Estimated by a model fitted to DFT

compound, symmetry, case, method, migration barrier [eV]
ZrO2, P42/nmc, "antimony interstitial migration, tetragonal, singly negative", estimated r²SCAN, 1.04
Si, -, "aluminum interstitial migration, singly negative", ML-predicted HSE, 0.91